Surrogate-model predictions

[ML-predicted HSE06] monoclinic HfO2, complex of S on the O sublattice and B at a site normally held by Hf at nearest-neighbour separation (remark: shallow levels aren't counted): (+7/+5) level measured from the valence band maximum = 0.68 eV